Read every value below as a machine-learned estimate of what the stated method would give, not as a calculation or measurement. Some random noise has been added.

The ML-estimated HSE06 data give the interstitial detachment energy (cost of moving the added interstitial far from the cluster, all species neutral) for a monovacancy with two Sb substituted in its first shell in α-Ge after capturing the N interstitial as 1.91 eV.
For the (Ru<sub>i</sub> + Mo<sub>Cd</sub>) complex in cubic CdTe, the binding energy (positive if they attract) (between neutral defects) at the ML-estimated HSE06 level of theory is about 2.48 eV.
In this work, the work of separation (relaxed, with the impurity staying on whichever surface gives the lower energy) for the In (101)/MgB2 (10-11) interface after the addition of 1.0e15 F atoms per square centimetre (remark: this method has passed no lab check, and failed one on pairs that react) at the ML-estimated r2SCAN+rVV10 level is about 0.6 J/m².
Applied to La-site Mn next to O-site Se (Mn_La–Se_O) in rhombohedral LAO (R-3c), ML-estimated HSE06 gives the binding energy (positive if they attract) (between neutral defects) as 2.21 eV.
This section concerns an Au–Se defect pair (Auᵢ–Se_O) in rutile germanium dioxide, whose binding energy (positive if they attract) (between neutral defects) in ML-estimated HSE06 is about 0.43 eV.
Result for a Ti interstitial defect neighboring a Cu interstitial defect in gallium nitride, ML-estimated HSE06 level, pairing energy (> 0 is attractive) for neutral defects: 1.1 eV.
The E_bind (isolated defects minus complex) for neutral pair from neutral constituents obtained with ML-estimated HSE06 for the B_Si–Pt_i pair in Si is 1.08 eV.
For interstitial Au next to interstitial Zr in zinc-blende SiGe (F-43m, an ordered alloy), we find the ML-estimated HSE06 binding energy of the complex (neutral pair from neutral constituents, positive means attraction) to be about 1.4 eV.
ML-estimated HSE06 puts the binding energy (positive if they attract) (between neutral defects) for Ba on Si's site next to interstitial Ru in zinc-blende SiGe (F-43m, an ordered alloy) at 2.28 eV.
For an interstitial vanadium atom complexed with a substitutional Br impurity in α-Ge, ML-estimated HSE06 gives the binding energy (positive if they attract) (between neutral defects) as about 2.0 eV.
